# Surrogate-model predictions (not first-principles results)

We ran ML-DFT-r2SCAN on HfZr7Al2Mo2 (#115) and found that its ħω_p is 2.65 eV.
When Si3Bi2O9 (#58) is calculated with ML-DFT-r2SCAN, the me* is 0.96 m₀.
We ran ML-DFT-r2SCAN on Cu on amorphous HfSiO4 (remark: a learned potential made the glass) and found that its unrelaxed W_sep is 0.69 J/m^2.
When a neutral O-site vacancy in Li3Nb3Bi4S2O19 (#7) (O-rich regime) is calculated with ML-DFT-r2SCAN, the E_form is 3.32 eV.
We ran ML-r2SCAN+rVV10 with HSE06 band edges on the Pt(100) (Fm-3m)/YSF(10-10) (P63/mmc) interface (remark: this method failed a lab check) and found that its electron Schottky barrier is 1.67 eV.
When a-Fe70Ni12B18 (at.%) is calculated with ML-DFT-r2SCAN (remark: a learned potential made the glass; the modulus is about 15% above a fully relaxed glass's), the elastic modulus is 165 GPa.
We ran ML-r2SCAN+rVV10 on amorphous Y54Ta22Ti15Sc9 oxide (remark: a learned potential made the glass) and found that its formation energy per atom is -3.62 eV per atom.
When Sr2MgGa7 (#229) is calculated with ML-DFT-r2SCAN, the predicted energy band gap is 0.00 eV.
We ran ML-DFT-r2SCAN on Na solute in Mo at 600 K and found that its intergranular segregation free energy is -1.15 eV.
When AlGaN2(000-1) contacted by Au2Ga is calculated with ML-DFT-r2SCAN, the interface energy E_int is 1.34 J/m^2.
We ran ML-DFT-r2SCAN on the (311) GdLaIn4 surface (#216) and found that its surface energy σ is 0.88 J/m^2.
When the CaMoO4(001) (scheelite type)/K(110) interface is calculated with ML-r2SCAN+rVV10 with HSE06 band edges, the electron Schottky barrier is 0.21 eV.
When melt-quenched amorphous Si31.8Ti3Y2.2O43.5N19.5 is calculated with ML-DFT-r2SCAN (remark: a learned potential made the glass), the formation energy per atom is -2.32 eV per atom.
When a Se antisite on the Ba site in Mg2BaSe3 (#43) is calculated with ML-DFT-HSE06 (remark: further charges may be stable), the E(0/+1) - E_VBM is 0.67 eV.
When a neutral Ca vacancy in SrCaZnBi2 (Cmc21) (Ca-rich) is calculated with ML-r2SCAN+rVV10, the E_form is 2.65 eV.
When NiSi on AlGaN2(0001) is calculated with ML-DFT-r2SCAN, the interface energy E_int is 1.40 J/m^2.
We ran ML-r2SCAN with hybrid band edges on amorphous BeSrO2 on GaN (remark: a learned potential made the glass; this method failed a lab check) and found that its conduction band step from GaN to BeSrO2 is 1.65 eV.
We ran ML-DFT-r2SCAN on Ti5Y2As (I4/mcm) and found that its ħω_p is 1.74 eV.
We ran ML-r2SCAN with HSE06 band edges on interstitial Fr in FrK2CoO2 (I4/mmm) (remark: further charges may be stable) and found that its E(0/+1) - E_VBM is 2.16 eV.
When Ca3InN3 (#176) is calculated with ML-DFT-r2SCAN, the effective mass (holes) is 1.66 m₀.
We ran ML-r2SCAN+rVV10 on Ca5I2F8 (R3m) and found that its ΔHf is -3.72 eV per atom.
We ran ML-r2SCAN+rVV10 on non-crystalline N43B28H17Si12 (2.492 g/cm3) (remark: a learned potential made the glass) and found that its elastic modulus is 202 GPa.
We ran ML-r2SCAN+rVV10 on a NiSi3P4(102) (I-42m)/SnSe(100) (Pnma) stack, fit 2 (remark: this method failed a lab check) and found that its interface separation energy is 0.52 J/m^2.
We ran ML-r2SCAN+rVV10 with HSE06 band edges on the Ag2BaSnSe4(100) (I222)/Ca3PN(110) (Pm-3m) heterojunction and found that its valence band step from Ca3PN to Ag2BaSnSe4 is -0.46 eV.